Machine-learning estimates for known or invented materials (not simulated directly):

Calculations on Si0.65Sc0.3Ta0.05Ox glass with ML-HSE (remark: a learned potential made the glass) yield a predicted band gap Eg including band-tail states of 5.53 eV. With ML-r²SCAN, we obtain for amorphous Sb75Ta15Y10 oxide (remark: a learned potential made the glass) a predicted band gap Eg including band-tail states of 2.73 eV. With ML-r²SCAN, we obtain for Si-Y-Al-O-N glass (cation ratio Si:Y:Al = 71:25:4, N/(N+O) = 0.23) (remark: a learned potential made the glass) a predicted band gap Eg including band-tail states of 3.76 eV. Calculations on Al–Sb–Te–Se glass (8 at.% Al, 36 at.% Sb, 47 at.% Te and 9 at.% Se) with ML-r2SCAN+D3 (remark: a learned potential made the glass) yield a predicted bandgap energy with band tails omitted of 1.13 eV. With ML-HSE, we obtain for amorphous Si66Be34 oxynitride with 27% N (remark: a learned potential made the glass) a predicted band gap Eg including band-tail states of 4.75 eV. Calculations on Mg0.57Al0.34Si0.09Ox glass with ML-HSE (remark: a learned potential made the glass) yield a predicted band gap Eg including band-tail states of 4.76 eV. Calculations on Si–Sb–Te–Se glass (35 at.% Si, 24 at.% Sb, 22 at.% Te and 19 at.% Se) with ML-r2SCAN+D3 (remark: a learned potential made the glass) yield a predicted bandgap energy with band tails omitted of 1.27 eV. Calculations on amorphous Si50Sc30Al20 oxide with ML-r²SCAN (remark: a learned potential made the glass) yield a predicted band gap Eg including band-tail states of 4.29 eV. Calculations on Al0.49Ta0.31Si0.2Ox glass with ML-HSE (remark: a learned potential made the glass) yield a predicted band gap Eg including band-tail states of 4.97 eV. With ML-HSE, we obtain for amorphous Ge27Si13Se60 (remark: a learned potential made the glass) a predicted bandgap energy with band tails omitted of 2.32 eV. Calculations on Ge0.75Sr0.13Al0.12Ox glass with ML-r²SCAN (remark: a learned potential made the glass) yield a predicted band gap Eg including band-tail states of 3.58 eV. Calculations on amorphous Ge11Sb9Te80 with ML-HSE (remark: a learned potential made the glass) yield a predicted bandgap energy with band tails omitted of 1.17 eV. Calculations on Mg-Si-Ti-O-N glass (cation ratio Mg:Si:Ti = 47:48:5, N/(N+O) = 0.28) with ML-r²SCAN (remark: a learned potential made the glass) yield a predicted band gap Eg including band-tail states of 2.76 eV. With ML-r2SCAN+D3, we obtain for amorphous Ge30Se39Te31 (remark: a learned potential made the glass) a predicted bandgap energy with band tails omitted of 1.23 eV. With ML-HSE, we obtain for Al0.48Sr0.38Mg0.14Ox glass (remark: a learned potential made the glass) a predicted band gap Eg including band-tail states of 4.69 eV. Calculations on Si-Ti-O-N glass (cation ratio Si:Ti = 95:5, N/(N+O) = 0.24) with ML-HSE (remark: a learned potential made the glass) yield a predicted band gap Eg including band-tail states of 3.49 eV. With ML-r²SCAN, we obtain for Si-Al-O-N glass (cation ratio Si:Al = 62:38, N/(N+O) = 0.33) (remark: a learned potential made the glass) a predicted band gap Eg including band-tail states of 3.64 eV. With ML-r²SCAN, we obtain for SiAlTiOx glass (Si:Al:Ti = 77:19:4) (remark: a learned potential made the glass) a predicted band gap Eg including band-tail states of 3.60 eV. With ML-HSE, we obtain for Ge–Sb–Te glass (34 at.% Ge, 3 at.% Sb and 63 at.% Te) (remark: a learned potential made the glass) a predicted bandgap energy with band tails omitted of 1.18 eV. Calculations on Ge–Sb–Te–S glass (28 at.% Ge, 14 at.% Sb, 45 at.% Te and 13 at.% S) with ML-HSE (remark: a learned potential made the glass) yield a predicted bandgap energy with band tails omitted of 1.40 eV. With ML-r2SCAN+D3, we obtain for amorphous Sb22Ga5Te73 (remark: a learned potential made the glass) a predicted bandgap energy with band tails omitted of 0.88 eV. Calculations on Si0.57Ca0.34Mg0.09Ox glass with ML-HSE (remark: a learned potential made the glass) yield a predicted band gap Eg including band-tail states of 5.51 eV. With ML-HSE, we obtain for Ge–As–Se glass (8 at.% Ge, 52 at.% As and 40 at.% Se) (remark: a learned potential made the glass) a predicted bandgap energy with band tails omitted of 1.98 eV. With ML-r²SCAN, we obtain for Sn-Ti-Sc-O-N glass (cation ratio Sn:Ti:Sc = 78:18:4, N/(N+O) = 0.35) (remark: a learned potential made the glass) a predicted band gap Eg including band-tail states of 1.89 eV.